Properties predicted by machine learning for materials that may not exist

Task: estimate the ML-r2SCAN result for Na3LiCrSbO6 in C2.
Answer: high-frequency dielectric constant ε∞ (r2SCAN) 3.39

Task: estimate the ML-r2SCAN, quasi-harmonic to first order result for Gd2Mg2S5 in Pna21.
Answer: αV/3 at room temperature (r2SCAN) 12.2 ppm/°C

Task: estimate the ML-r2SCAN result for a dilute solid solution of tin in alpha-elemental chromium.
Answer: ΔH_sol (elemental solute reference) 1.06 eV

Task: estimate the ML-r2SCAN+rVV10 result for AcY3Te6 in P21212, no. 18.
Answer: shear modulus of elasticity 26.1 GPa

Task: estimate the ML-r2SCAN result for Sc5In3Ag3Ir in Pm (remark: without LO-TO splitting).
Answer: highest phonon wavenumber at q = 0 (without LO–TO splitting) 238 1/cm

Q: What does ML-r2SCAN give for caesium aluminate in Fd-3m, no. 227?
A: The K0 is 101 GPa.

Q: What does ML-r2SCAN give for melt-quenched amorphous Ge0.45Ti0.39Sc0.16O1.92 (remark: a learned potential made the glass)?
A: The ΔE_form is -2.65 eV atom⁻¹.

Task: estimate the ML-r2SCAN result for the La5CTe4(001) surface in I4, no. 79.
Answer: electron work function 2.68 eV

Q: What does ML-r2SCAN give for the AlFe4Ge(111) surface in F-43m, no. 216?
A: The electron work function is 4.61 eV.

Q: What does ML-r2SCAN give for AcB2O4Br in P-1, no. 2?
A: The optical dielectric constant is 3.25.

Q: What does ML-r2SCAN give for amorphous Sr51Se49 oxide (remark: a learned potential made the glass)?
A: The ΔE_form is -2.28 eV atom⁻¹.

Q: What does ML-r2SCAN with HSE06's shift give for melt-quenched amorphous BiBOxNy (Bi:B = 86:14, O:N = 42:58) (remark: a learned potential made the glass; this method failed a lab check)?
A: The estimated Tauc bandgap Eg is 1.97 eV.

Q: What does ML-r2SCAN give for ZnPbO2 in P-3m1, no. 164?
A: The shear modulus of elasticity is 13.5 GPa.

Task: estimate the ML-HSE06 result for Zn on Tm's site in TmAgSe2 in P212121 (remark: further charges may be stable; 4f levels left out).
Answer: (0/-1) defect level above the top of the valence band 0.00 eV

Task: estimate the ML-r2SCAN result for a-Co0.65Zr0.22Zn0.13 (remark: a learned potential made the glass).
Answer: mass density 8.14 g cm⁻³

Task: estimate the ML-HSE06 with spin-orbit coupling result for GaSi2AgGeAs5 in P-1.
Answer: estimated band gap Eg 0.54 eV

Q: What does ML-r2SCAN give for Cd3Sb2S3O3 in C2/c, no. 15?
A: The high-frequency dielectric constant ε∞ (r2SCAN) is 6.13.

Task: estimate the ML-r2SCAN+rVV10 result for amorphous Hf74Fe14Mg12 oxynitride with 35% N (remark: a learned potential made the glass).
Answer: mass density 8.88 g cm⁻³

Q: What does ML-r2SCAN give for TaNi3 on ZnO(000-1)?
A: The areal energy density of the interface is 0.53 J/m^2.

Task: estimate the ML-HSE06 result for BiNaGe2S6 in C2/c, no. 15.
Answer: estimated band gap Eg 2.48 eV

Q: What does ML-r2SCAN+rVV10 give for monolayer WSi2N4 in contact with Cu(100)?
A: The work per unit area to rigidly separate the interface is 0.48 J/m^2.

Task: estimate the ML-r2SCAN+rVV10 result for amorphous Ca42S29P29 oxynitride with 13% N (remark: a learned potential made the glass).
Answer: per-atom formation energy -2.55 eV atom⁻¹

Task: estimate the ML-r2SCAN+rVV10 result for Gd2TeH4Se5 in Cm, no. 8.
Answer: hole effective mass mh* 0.88 m_e

Q: What does ML-r2SCAN on a learned potential's paths give for magnesium vacancy hopping in GaLaMg4O7 in P63/mmc, no. 194 (ion charge: 2, path: the easiest)?
A: The migration barrier is 1.24 eV.